# Properties predicted by machine learning for possibly hypothetical materials (not calculations)

At the ML-DFT (r2SCAN) level, hexagonal ZrSc4WS2N in P6_3/mmc shows a bulk modulus B of 127 GPa. At the ML-r2SCAN+rVV10 level, a film of Na(110) on rock salt-type KCl(001) (remark: this method failed a lab check) shows an interfacial cleavage energy of 0.2 J/m². At the ML-DFT (r2SCAN) level, Si as a dilute alloying solute in cubic Cu in Fm-3m shows a solution energy referenced to the solute's elemental chemical potential of -0.2 eV. According to ML-DFT (r2SCAN), amorphous Sb68Al32 oxide (remark: a learned potential made the glass) has a static dielectric constant ε0 of 13. According to ML-DFT (r2SCAN), the monoclinic Ba2Ni2Ga (1 1 0) surface in C2/c has an electron work function of 1.9 eV. At the ML-DFT (r2SCAN) level, the (100) surface of Cs3Al3OSe4S in P21/c shows an E_vac − E_VBM of 4.3 eV. According to ML-DFT (r2SCAN), the tetragonal Y2MgNi6Ir3Pd5 (0 0 1) surface in P4/mbm has an electron work function of 4.1 eV. At the ML-r2SCAN+rVV10 level, monolayer α-In2Se3 (octahedral In down)/Co(10-10) shows a work of adhesion W_adh for rigid separation of 3.1 J/m². According to ML-r2SCAN+rVV10, amorphous Si66Ge28Al6 oxide (remark: a learned potential made the glass) has a per-atom formation energy of -2.6 eV per atom. According to ML-r2SCAN+rVV10, the triclinic Ba4TiN4 (1 0 1) surface in P-1 has a surface energy per unit area of 0.6 J/m². At the ML-r2SCAN+rVV10 with HSE06 band edges level, Si on Bi's site in Ba2BiInS5 in Cmc21 (remark: further charges may be stable) shows an E(0/1-) - E_VBM of 1.6 eV. At the ML-DFT (r2SCAN) level, the orthorhombic K3AsS4 (0 1 1) surface in Pnma shows a surface energy per unit area of 0.2 J/m².